Estimated by a model fitted to DFT

Calculations on As substituting for N next to In substituting for Si in β-Si3N4 with ML-estimated HSE06 (remark: shallow levels aren't counted) yield a transition level below conduction band (+3/+1) of 5.15 eV. Calculations on Ge on the Mo site paired with a Te atom occupying a S site in bulk 2H-MoS2 with ML-estimated HSE06 (remark: shallow levels aren't counted) yield a ε(0/-1) measured down from the conduction band edge of 1.13 eV. Calculations on the nearest-neighbour pair of the Co_i defect and substitutional Mg on the La site in hexagonal La2O3 (P-3m1) with ML-predicted HSE06 (remark: shallow levels aren't counted) yield an energy of the -1/-2 transition below the conduction band bottom of 0.44 eV. Calculations on Zr replacing an Al atom beside Sb substituting for Al in α-Al2O3 with estimated HSE06 (remark: shallow levels aren't counted) yield a ε(+1/0) measured down from the conduction band edge of 2.23 eV. With surrogate HSE06, we obtain for a N_O substitution next to a missing Zr atom in HfZrO4 (Pc) (an ordered alloy) (remark: shallow levels aren't counted) a -1/-3 transition level relative to the CBM (downward) of 2.59 eV. With surrogate HSE06 hybrid DFT, we obtain for the complex formed by vanadium at an interstitial site and antisite hafnium on the oxygen sublattice in hafnium oxide (Pca21, no. 29) (remark: shallow levels aren't counted) a (5+/3+) CTL below the CBM of 3.15 eV. With ML-HSE06, we obtain for the Zn_Si-H_i pair in Si2N2O (Cmc21) (remark: shallow levels aren't counted) a distance of the +1/0 level below the conduction band of 6.43 eV. Calculations on the B_Ga-La_Ga complex in β-Ga2O3 with surrogate HSE06 (remark: shallow levels aren't counted) yield a ε(+1/0) measured down from the conduction band edge of 3.32 eV. Calculations on substitutional Cl on the Ge sublattice next to the Ge vacancy in germanium with surrogate HSE06 (remark: shallow levels aren't counted) yield a depth of the 0/-1 level below the CBM of 0.55 eV. With estimated HSE06, we obtain for Na on Zr's site next to O on Zr's site in monoclinic ZrO2 (P21/c) (remark: shallow levels aren't counted) a depth of the -3/-4 level below the CBM of 1.34 eV. With surrogate HSE06, we obtain for P on Si's site next to Ta on Si's site in hafnon (HfSiO4) (remark: shallow levels aren't counted) a transition level below conduction band (+2/0) of 2.23 eV. Calculations on I on O's site next to Mg on Si's site in α-quartz SiO2 with ML-predicted HSE06 (remark: shallow levels aren't counted) yield a E_C − ε(+3/+2) of 6.77 eV. With ML-estimated HSE06, we obtain for the Sb_Zn-V_In complex in InGaZnO4 (P2/m) (an ordered alloy) (remark: shallow levels aren't counted) a distance of the 0/-2 level below the conduction band of 0 eV. With ML-HSE06, we obtain for a complex of Mo on the Sn sublattice and C on the O sublattice at nearest-neighbour separation in rutile SnO2 (remark: shallow levels aren't counted) an energy of the +6/+4 transition below the conduction band bottom of 2.01 eV. Calculations on the O vacancy next to interstitial Cr in wurtzite ZnO with ML-HSE06 (remark: shallow levels aren't counted) yield a +4/+3 thermodynamic level below the CBM of 2.18 eV. With ML-predicted HSE06, we obtain for the first-neighbour pair formed by the Cr interstitial and the B_In substitutional defect in zinc-blende InP (F-43m) (remark: shallow levels aren't counted) a charge transition level (+2/+1) below the conduction band minimum of 0.86 eV. Calculations on the Mg_Ca-Be_i complex in CaF2 (Fm-3m) with ML-predicted HSE06 (remark: shallow levels aren't counted) yield an energy of the 0/-1 transition below the conduction band bottom of 0 eV.